Learned estimates of DFT results for possibly hypothetical materials

Crystal & Functional & Unrelaxed work of separation [J/m²] \\
\hline
ML Bi$_{2}$Te$_{3}$ supported on Ca$_{2}$N & ML-r²SCAN+rVV10 & 2.00 \\
ML WSSe (Se side down) supported on TiS$_{2}$ & ML-r²SCAN+rVV10 & 0.30 \\
ML BiOI supported on AuAl$_{2}$(111) & ML-r²SCAN+rVV10 & 0.34 \\
ML Bi$_{2}$Te$_{3}$ supported on Mo(111) & ML-r²SCAN+rVV10 & 2.90 \\
monolayer MoSi2N4 on Mo(110) & ML-r²SCAN+rVV10 & 0.87 \\
monolayer SnO on W(110) & ML-r²SCAN+rVV10 & 1.87 \\
ML PbI$_{2}$ supported on RhTe$_{2}$ & ML-r²SCAN+rVV10 & 0.21 \\
ML MoSSe (S side down) supported on Fe(110) & ML-r²SCAN+rVV10 & 1.65 \\
monolayer WSi2N4 on TiC(100) & ML-r²SCAN+rVV10 & 0.40 \\
ML PtSe$_{2}$ supported on VN(100) & ML-r²SCAN+rVV10 & 0.81 \\
ML Bi$_{2}$Se$_{3}$ supported on Y(0001) & ML-r²SCAN+rVV10 & 5.33 \\
ML ZrS$_{3}$ supported on Nb$_{2}$CS$_{2}$ & ML-r²SCAN+rVV10 & 0.29 \\
ML SnS supported on VTe$_{2}$ & ML-r²SCAN+rVV10 & 0.35 \\
ML MoS$_{2}$ supported on VSe$_{2}$ & ML-r²SCAN+rVV10 & 0.31 \\
ML MoSSe (S side down) supported on Cd(10-10) & ML-r²SCAN+rVV10 & 0.47 \\
ML TiS$_{3}$ supported on Mo(110) & ML-r²SCAN+rVV10 & 5.49 \\
monolayer HfS2 on Sb(01-12) & ML-r²SCAN+rVV10 & 0.34 \\
ML SnSe$_{2}$ supported on Mo(111) & ML-r²SCAN+rVV10 & 6.47 \\
ML BiOCl supported on NiSi$_{2}$(111) & ML-r²SCAN+rVV10 & 0.25 \\
ML ZrSe$_{2}$ supported on TaSe$_{2}$ & ML-r²SCAN+rVV10 & 0.26 \\
ML BiOI supported on NbN(100) & ML-r²SCAN+rVV10 & 0.69 \\
ML MoSi$_{2}$N$_{4}$ supported on CoSi$_{2}$(111) & ML-r²SCAN+rVV10 & 0.34 \\
ML BiOBr supported on NiSi$_{2}$(110) & ML-r²SCAN+rVV10 & 0.29 \\
ML MoSSe (Se side down) supported on WSi$_{2}$(110) & ML-r²SCAN+rVV10 & 0.83 \\
monolayer arsenene on ZrSiS & ML-r²SCAN+rVV10 & 0.27 \\
monolayer GaSe on Cr(100) & ML-r²SCAN+rVV10 & 4.18 \\
monolayer phosphorene on Ru(11-20) & ML-r²SCAN+rVV10 & 6.09 \\
ML Bi$_{2}$Se$_{3}$ supported on IrTe$_{2}$ & ML-r²SCAN+rVV10 & 0.29 \\
ML h-BN supported on CoSi$_{2}$(111) & ML-r²SCAN+rVV10 & 0.29 \\
ML MoSe$_{2}$ supported on TiSe$_{2}$ & ML-r²SCAN+rVV10 & 0.28 \\
monolayer MoSSe (S side down) on Pb(111) & ML-r²SCAN+rVV10 & 0.46 \\
ML α-In$_{2}$Se$_{3}$ (tetrahedral In down) supported on Ni(111) & ML-r²SCAN+rVV10 & 1.28 \\